Machine-learning estimates, not calculations

## monoclinic HfO2, lanthanum replacing a hafnium atom paired with an extra, interstitial nitrogen atom
surrogate HSE06 results
binding energy with pair and constituents neutral: 2.55 eV